{"formula": "amorphous ZrNb alloy (atomic ratio Zr:Nb = 50:50)", "xc": "ML-r2SCAN", "remark": "a learned potential made the glass; the modulus is about 15% above a fully relaxed glass's", "elastic modulus (E) [GPa]": 71}